A fitted model's guesses for materials that may not exist (not first-principles results):

Q: What does ML-r²SCAN give for Ca4Fe4Si3GeN2 (space group Amm2)?
A: The maximum atomic magnetic moment μ_max is 2.46 μB.

Q: What does ML-r²SCAN give for K3Sr(CO3)(PO4) (space group P21)?
A: The mean LO phonon frequency ωLO is 37.9 meV.

Task: estimate the ML-r2SCAN+U shifted to the HSE06 gap result for MnAlZrF7 (space group Cmcm).
Answer: refractive index n in the crystallographic c direction at λ = 589 nm 1.53

Task: estimate the ML-HSE06 result for MnGa₂SeS₃ (space group #1).
Answer: optical refractive index 2.32

Task: estimate the ML-r²SCAN result for SrPr₂Ni₂₁Ge₁₄ (space group #6).
Answer: Im ε_inter at ħω = 1.5 eV 24.4

Q: What does ML-r2SCAN+U give for Cs2MnSiO4 (space group P4/mmm)?
A: The energy of the next same-spin conduction band above the lowest conduction band is 0.60 eV.

Q: What does ML-r2SCAN+U and HSE06 give for CeMnBPO₇ (space group #8)?
A: The largest thickness-shear coupling k² is 6.5 %.

Task: estimate the ML-r2SCAN + SOC result for Ag₃SnP₇ (space group #11).
Answer: r2SCAN-calculated gap including spin-orbit effects 0.63 eV

Task: estimate the ML-r2SCAN+rVV10 result for Ge₂SnS₆ (space group #15).
Answer: crystal density 3.37 g/cm3

Q: What does ML-r²SCAN give for Hf₆Zr₂C (space group #11)?
A: The K/G is 1.90.

Task: estimate the ML-r²SCAN result for Na2RuO3 (space group C2/m).
Answer: κph,min 1.57 W/mK

Task: estimate the ML-r²SCAN result for Ca2NI (space group R-3m) (at 300 K).
Answer: lattice thermal diffusivity 2.58 mm²/s